# Surrogate-model predictions for real and hypothetical materials (not first-principles results)

Within ML-r²SCAN, the (001) face of tetragonal LiZnNbO₄ (lithium zinc niobium oxide) (P4₃22) is found to have a VBM depth below vacuum of 6.7 eV.
Within ML-HSE06, calciotantite (CaTa₄O₁₁) is found to have an estimated band gap of 5.2 eV.